Estimates, from a fitted model

# ML-estimated linear expansion coefficient [×10⁻⁶ K⁻¹]; ML-estimated shear modulus μ [GPa]
Ru2SN 7.4, 105
AgNNb₂ 8.3, 73
Fe₀.₇₄O₀.₂₆ 9.4, 43.9
La₁.₃₁Y₀.₆₉Zr₂O₇ 9.8, 85
Ba3N2 16.0, 13.7
Bi₅NdNiO₁₀ 12.1, 39.5
Cs₀.₅Na₀.₅AlSi₂O₆ 8.8, 48.5
O₃PdRb₂ 22.0, 16.5
GaI₄NaO₁₂ 26.4, 19.6
Ca₂Ir₂MgO₇ 8.9, 60
Na0.99Fe0.23Ni0.77O2 12.7, 59
Ca₀.₇₅Yb₁₄.₂₅C₁₉ 11.8, 46.9
MnO₄Zn₂ [P4̄2₁c] 10.9, 59
GaNTa₂ 8.1, 106
Ag₃NbO₄ 14.3, 15.1